Approximate values from a learned model for real and hypothetical materials:

Ca2In–CdZnTe2(110) interface | ML-DFT-r2SCAN | areal energy density of the interface -1.71 J/m^2